Machine-learning estimates, not calculations

formula & method & remark & W_sep [J/m²] \\
\hline
Hf5Si3(10-10) [P6_3/mcm]/CuGaS2(110) [I-42d] & ML-r²SCAN+rVV10 & this method failed a lab check: work of separation & 2.79 \\
MoC(10-10) [P-6m2]/MoB2(10-11) [R-3m] & ML-r²SCAN+rVV10 & - & 5.81 \\
Fm-3m YP(100) on Fm-3m K2SiF6(111) & ML-r²SCAN+rVV10 & this method failed a lab check: work of separation & 0.21 \\
P6/mmm YbSi2(10-11) on Fm-3m ScSe(100) & ML-r²SCAN+rVV10 & - & 1.14 \\
LiTl(110) [Pm-3m]/CoAl(111) [Pm-3m] & ML-r²SCAN+rVV10 & - & 2.45 \\
Ca3PN(110) [Pm-3m]/GdVO4(100) [I4_1/amd] & ML-r²SCAN+rVV10 & - & 1.05 \\
Ca(111) on CaSnO3(001) (orthorhombic perovskite structure) & ML-r²SCAN+rVV10 & this method failed a lab check: a work of adhesion's change between two substrates & 3.23 \\
P-6m2 TaN(10-10) on Pm-3m MgAu(100) & ML-r²SCAN+rVV10 & - & 2.22 \\